Surrogate-model predictions for known or invented materials

Formula & Space group & Functional & Result \\
\hline
CuRuLa$_{2}$N & P4/mmm & ML-DFT-r2SCAN & free-carrier plasma frequency 4.33 eV \\
In$_{2}$Mg$_{4}$Ga & P4$_{2}$/mnm & ML-DFT-r2SCAN & free-carrier plasma frequency 5.82 eV \\
Pd$_{6}$Y$_{2}$P$_{3}$ & P$\bar{6}$2m & ML-r2SCAN+rVV10 & free-carrier plasma frequency 2.76 eV \\
PaCu2In & Fm-3m & ML-DFT-r2SCAN & free-carrier plasma frequency 4.24 eV \\
Al$_{2}$TbLa$_{5}$Ca$_{2}$ & I4/mmm & ML-DFT-r2SCAN & free-carrier plasma frequency 2.09 eV \\
Pd3Cu2Ni4 & C2/m & ML-DFT-r2SCAN & free-carrier plasma frequency 5.14 eV \\
YbIn3 & Pm-3m & an ML model of the bands' velocities (r2SCAN, with PBEsol's spin-orbit correction) & plasma energy ħω_p (r2SCAN) 5.20 eV \\
Mg$_{9}$LaCa$_{2}$ & R$\bar{3}$m & ML-DFT-r2SCAN & free-carrier plasma frequency 3.53 eV \\
AgBrIn$_{2}$ & Amm2 & ML-DFT-r2SCAN & free-carrier plasma frequency 3.71 eV \\
SnRhCoMn & F$\bar{4}$3m & ML-DFT-r2SCAN & free-carrier plasma frequency 5.23 eV \\
CoZr$_{2}$Ge & P2$_{1}$/m & ML-DFT-r2SCAN & free-carrier plasma frequency 2.26 eV \\
Sn$_{5}$Mg$_{3}$Ba$_{2}$ & P$\bar{4}$m2 & ML-DFT-r2SCAN & free-carrier plasma frequency 4.30 eV \\
Ba2CaYTe4 & P2/m & ML-r2SCAN+rVV10 & free-carrier plasma frequency 2.99 eV \\
CuNi$_{9}$Fe$_{2}$ & P2/m & ML-DFT-r2SCAN & free-carrier plasma frequency 5.92 eV \\
Pt2ZrSe4 & P63/mmc & ML-r2SCAN+rVV10 & free-carrier plasma frequency 2.87 eV \\
Sc$_{6}$As$_{5}$O & C2/m & ML-DFT-r2SCAN & free-carrier plasma frequency 2.96 eV \\
In$_{4}$CsSb$_{5}$ & Pm & ML-r2SCAN+rVV10 & free-carrier plasma frequency 0.64 eV \\
ordered Ta$_{0.8}$Nb$_{0.2}$C & R$\bar{3}$m & ML-DFT-r2SCAN & free-carrier plasma frequency 7.16 eV \\
RuFe$_{3}$Sc$_{2}$ & R$\bar{3}$m & ML-DFT-r2SCAN & free-carrier plasma frequency 3.42 eV \\
TbAl$_2$Si$_2$ & P$\bar{3}$m1, #164 & ML-DFT-r2SCAN & free-carrier plasma frequency 4.87 eV \\
PtCo$_{2}$Te$_{6}$ & P$\bar{3}$1m & ML-r2SCAN+rVV10 & free-carrier plasma frequency 4.14 eV \\
RuMnSrP$_{2}$ & I$\bar{4}$m2 & ML-r2SCAN, from the Fermi surface & mean plasma energy ħω_p 2.72 eV \\
Ta2In & P4/nmm & ML-r2SCAN+rVV10 & free-carrier plasma frequency 4.04 eV \\
Cu$_{3}$ZnZr$_{5}$Sb$_{4}$ & P6$_{3}$/mcm & ML-DFT-r2SCAN & free-carrier plasma frequency 2.32 eV \\
Ho$_{4}$Sb$_{3}$Te & Pm$\bar{3}$m & ML-r2SCAN+rVV10 & free-carrier plasma frequency 3.60 eV \\
InCa$_{4}$P & C2/c & ML-DFT-r2SCAN & free-carrier plasma frequency 1.61 eV \\
CeYAs$_{4}$Ir$_{2}$Pd$_{6}$ & P$\bar{6}$m2 & ML-DFT-r2SCAN & free-carrier plasma frequency 2.70 eV \\
AuZn$_{4}$Co & Pmmm & ML-DFT-r2SCAN & free-carrier plasma frequency 4.17 eV \\
Ag$_{2}$Rb$_{3}$Br$_{7}$ & I4/mmm & ML-r2SCAN+rVV10 & free-carrier plasma frequency 2.50 eV \\
Si$_{5}$Mo$_{3}$N & P6$_{3}$/mcm & ML-r2SCAN, from the Fermi surface & mean plasma energy ħω_p 2.57 eV \\
Au$_{2}$Ni$_{6}$Al & P$\bar{1}$ & ML-DFT-r2SCAN & free-carrier plasma frequency 4.18 eV \\
Zn$_{2}$ScCa & P4/mmm & ML-DFT-r2SCAN & free-carrier plasma frequency 4.58 eV \\